Output of a DFT surrogate.

Tl2CdMoF6 (Fm-3m) by ML-HSE -> predicted band gap 2.02 eV
K3BiBr6 (P21/c) by ML-HSEsol -> predicted band gap 4.36 eV
Ba(IO3)2 (Pbcn) by ML-HSE -> predicted band gap 4.78 eV
Nb3SiBi3Te12 (Pnma) by ML-HSE -> predicted band gap 0.48 eV
BaAlO$_4$ (C222$_1$) by ML-HSE -> predicted band gap 2.13 eV
Ti$_4$HgS$_8$ (R$\bar{3}$m) by ML-HSE -> predicted band gap 0.00 eV
ZnBa$_2$Si$_2$O$_7$ (P$\bar{4}$2$_1$m) by ML-HSE -> predicted band gap 5.77 eV
Ca$_8$N$_3$H$_8$O$_2$F$_{11}$ (P1) by ML-GW (G₀W₀@r2SCAN) -> predicted band gap 7.33 eV
Zr$_4$SiTe$_5$ (C2/m) by ML-HSE -> predicted band gap 0.00 eV
CoGaMnSrO$_6$ (P3) by ML-HSE -> predicted band gap 3.77 eV
CoSrF$_4$ (I4/mcm) by ML-HSE -> predicted band gap 5.20 eV
Ba$_8$Sb$_5$AsO$_{20}$ (R3) by ML-DD-RSH-CAM with spin-orbit coupling -> predicted band gap 4.57 eV
ThO$_2$ (P4$_2$/mnm) by ML-QSGW -> predicted band gap 7.60 eV
FeMn$_2$LiO$_4$ (Ama2) by ML-HSE -> predicted band gap 2.52 eV
RhRuY$_4$ (C2/c) by ML-HSE -> predicted band gap 0.00 eV
Ti$_4$Y$_3$HoO$_{14}$ (C2/c) by ML-HSE (remark: 4f levels left out) -> predicted band gap 4.53 eV
Zn$_{15}$Mg$_{16}$BaTe$_{32}$ (F222) by ML-HSEsol -> predicted band gap 2.40 eV
La$_6$Ge$_2$Te$_3$Se (C2/m) by ML-HSE -> predicted band gap 0.00 eV
Sc$_2$MgO$_4$ (Cmc2$_1$) by ML-HSE -> predicted band gap 4.89 eV
Pb15VSe48 (P1) by ML-HSE -> predicted band gap 0.85 eV
Al$_4$MgSiAs$_6$ (P$\bar{4}$2$_1$m) by ML-HSE06 with spin-orbit coupling -> predicted band gap 1.82 eV
NiNa$_3$O$_3$ (P$\bar{1}$) by ML-HSE -> predicted band gap 3.09 eV
Ra3SrNb2O9 (P63/m) by ML-DD-RSH-CAM with spin-orbit coupling -> predicted band gap 6.53 eV
ThSrAs$_2$ (R$\bar{3}$m) by ML-HSE -> predicted band gap 0.83 eV